Machine-learning estimates, not calculations

compound & space group & system & theory & result \\
\hline
InGaZnO4 & P2/m & Hf on Ga's site next to Si on O's site, an ordered alloy & ML-estimated HSE06 & complex binding energy for Hf_Ga^• + Si_O^× → (Hf_Ga–Si_O)^• (positive if bound) 0.2 eV \\
rhombohedral lanthanum aluminium oxide & - & germanium-zinc pair (GeLa–ZnLa) & ML-HSE06 & complex binding energy for Ge_La′′′ + Zn_La′ → (Ge_La–Zn_La)′′′′ (positive if bound) 0.13 eV \\
alpha-quartz SiO2 & P3221 & Mg on Si's site next to interstitial O & surrogate HSE06 & complex binding energy for Mg_Si′′ + O_i′′ → (Mg_Si–O_i)′′′′ (positive if bound) -2.44 eV \\
germanium (Ge) & - & palladium-tin pair (PdGe–SnGe) & ML-predicted HSE06 & complex binding energy for EF = Ev + Eg/2 (positive if bound) 0.19 eV \\
aluminium arsenide (AlAs) & - & lanthanum-sodium pair (LaAl–NaAl) & estimated HSE06 & complex binding energy for p-type limit, EF = Ev (positive if bound) 0.27 eV \\
elemental silicon (Si) & - & palladium-cobalt pair (Pd_Si–Co_i) & ML-HSE06 & complex binding energy for Pd_Si^× + Co_i^• → (Pd_Si–Co_i)^• (positive if bound) 0.6 eV \\
beta-trisilicon tetranitride & - & iron on the silicon site complexed with an interstitial vanadium atom & ML-estimated HSE06 & complex binding energy for neutral pair from neutral constituents (positive if bound) 4.78 eV \\
2H-tungsten(IV) selenide & P63/mmc & gallium-hydrogen pair (Ga_Se–H_i) & surrogate HSE06 & complex binding energy for neutral pair from neutral constituents (positive if bound) 1.77 eV \\